Output of a DFT surrogate for real and hypothetical materials:

| Formula | Space group | Functional | Estimated electronic band gap [eV] |
|---|---|---|---|
| tetragonal K₂Ba₁₀Si₄O₁₉ | P4/m | ML-r²SCANh | 4.7 |
| tetragonal YMnNiAs₂ | I-4m2 | ML-DFT (r2SCAN) | 0.0 |
| Ca3Ga2As4 | C2/c | ML-r²SCAN+rVV10 | 1.0 |
| orthorhombic Ti₂Si₃O₁₀ | Cmm2 | ML-r²SCAN+rVV10 | 2.6 |
| KCuHgSiS4 | Pc | ML-r²SCAN+rVV10 | 1.3 |
| cubic MgRhIrSn | F-43m | ML-DFT (r2SCAN) | 0.0 |
| CaZn3Al4 | P4/mmm | ML-DFT (r2SCAN) | 0.0 |
| monoclinic Mg₂Sn₂As₃P | C2 | ML-r²SCAN+rVV10 | 1.2 |
| Y5MoC2N4 | P-3m1 | ML-DFT (r2SCAN) | 0.0 |
| monoclinic Pb₂RhF₇ | P2₁/c | ML-r²SCANh | 3.5 |
| cubic CoRh₂Sb | Fm-3m | ML-DFT (r2SCAN) | 0.0 |
| Sn4SbTeSe2 | P2/m | ML-DFT (r2SCAN) | 0.0 |